a Tc₂Te₇(001) slab (P2₁2₁2₁) was studied in ML-DFT (r2SCAN), where its ionization potential equals 4.90 eV.

Within ML-DFT (r2SCAN), Ca₂MoPdBr₂O₅ (Pc) is found to have a mean lattice thermal conductivity with one isotope of each element at 300 K by the Boltzmann equation in r2SCAN of 1.79 W/(m K).